Task: estimate the ML-r2SCAN result for TaTi$_{2}$S$_{4}$ in Cm, No. 8.
Answer: reflectance at a wavelength of 633 nm 42.3 %